Estimates, from a fitted model

compound | ML-estimated forbidden gap [eV]
SrSn(AsSe₄)₂ (C2/c, monoclinic): 1.41
AgInS₁Se₁: 1.60
Li₀.₀₅Na₀.₉₅SnAs: 0.67
Ca3ZrF10: 8.82
ZnAlAsS (R3m, rhombohedral): 2.52
Hg₃Te₂F₂: 2.20
CaGd₂Ge₃O₁₀: 5.11
CsCu₂BiS₃: 1.31
CsK₂As: 0.90
Ca3LaAs3: 0.83
ScNb₂NO₅: 2.52
Rb₂KLuF₆ (P2₁/c, monoclinic): 9.55
Cs₂Na₀.₇Li₀.₃ScI₆: 3.03
V2Cu3Ag3O8: 1.48
BaNa(BiS₂)₃: 1.11
Rb₄Ge(AsSe₃)₄: 1.62